Surrogate-model predictions

4H-SiC, P on the C sublattice as a nearest neighbour of a single K atom replacing C by ML-predicted HSE06 (remark: shallow levels aren't counted) -> (+3/+2) level measured from the valence band maximum 0.49 eV
monoclinic HfO2 (P21/c), C on O's site next to W on Hf's site by ML-predicted HSE06 -> binding energy with pair and constituents neutral 3.41 eV
sapphire (Al2O3), S at a site normally held by O with an extra O atom between lattice sites as its nearest neighbour by ML-HSE06 (remark: shallow levels aren't counted) -> 0/-2 charge-state transition energy above the VBM 4.48 eV
monoclinic Ga2O3, La_Ga-N_O complex by ML-estimated HSE06 -> binding energy of the pair in charge state +2 -0.07 eV
zinc-blende InP, nearest-neighbor pair of Ba substituting for In and Ag in place of one In atom by ML-estimated HSE06 (remark: shallow levels aren't counted) -> energy of the -1/-2 transition above the valence band top 0.74 eV
α-quartz SiO2, substitutional P on the O sublattice beside F on the O site by surrogate HSE06 -> pair binding energy (F_O(-1) + P_O(-1) → F_O–P_O(-2)) 0 eV
wurtzite beryllium oxide (#186), magnesium on the beryllium site complexed with a vanadium interstitial defect by ML-hybrid DFT (HSE06) -> Eb for neutral pair from neutral constituents (energy cost of separating the pair) 0.84 eV
wurtzite GaN, one Na atom in place of a host Ga atom with Al substituting for Ga as its nearest neighbour by estimated HSE06 -> Fermi-level-dependent binding energy at mid-gap 0.04 eV
Si (Fd-3m), +3 state of the Ta interstitial, diamond-cubic by surrogate r2SCAN -> long-range migration barrier 1.93 eV
cubic BN, 1NN complex of Mn at a site normally held by B with Y on the B sublattice by estimated HSE06 -> binding energy of the pair in charge state 0 0.54 eV
TiN, vacancy-mediated P_N (V_N partner), rock-salt by ML-predicted r2SCAN -> migration enthalpy 3.93 eV
monoclinic ZrO2 (P21/c), Lu_Zr-K_i complex by ML-HSE06 -> energy lowering upon pairing, Lu_Zr(0) + K_i(+1) → Lu_Zr–K_i(+1) 0.19 eV
wurtzite AlN, nearest-neighbour pair of one Na atom in an interstitial position and Ge on the Al sublattice by ML-HSE06 (remark: shallow levels aren't counted) -> transition level above valence band (0/-1) 5.42 eV
rutile GeO2, sulfur on the oxygen site next to an extra, interstitial chlorine atom by ML-estimated HSE06 (remark: shallow levels aren't counted) -> +3/+1 level relative to the VBM 0.7 eV
wurtzite ZnO (P63mc), nearest-neighbor pair of a N atom at an interstitial site and a P atom occupying an O site by ML-HSE06 -> complex binding energy for total charge +3 1.94 eV
GaAs (F-43m), Zr migration by the interstitial mechanism, zinc-blende, charge +4 by surrogate r2SCAN -> kinetic barrier to long-range diffusion 2.16 eV
hexagonal La2O3 (P-3m1), Sb on La's site next to interstitial O by estimated HSE06 -> defect-pair binding energy for Sb_La(+2) + O_i(0) → Sb_La–O_i(+2) 0.03 eV
tungstenite (WS2) (P63/mmc), W substituting for S immediately neighbouring an extra Fe atom between lattice sites by estimated HSE06 (remark: shallow levels aren't counted) -> transition level above valence band (+2/+1) 0.16 eV
cubic diamond (C), beryllium replacing a carbon atom next to a beryllium atom occupying a carbon site by estimated HSE06 -> fixed-charge binding energy for Be_C(-1) + Be_C(0) → Be_C–Be_C(-1) 3.39 eV
Hf0.5Zr0.5O2 in hafnia's polar orthorhombic form, with Hf and Zr in alternate (001) planes, first-neighbour pair formed by the Hf vacancy and a single Sr atom replacing Zr by ML-estimated HSE06 -> pair binding energy (Sr_Zr(-2) + v_Hf(-2) → Sr_Zr–v_Hf(-4)) 0.54 eV
bixbyite Y2O3, nearest-neighbor pair of a H interstitial and C substituting for O by ML-HSE06 -> energy lowering upon pairing, C_O(0) + H_i(-1) → C_O–H_i(-1) 2.03 eV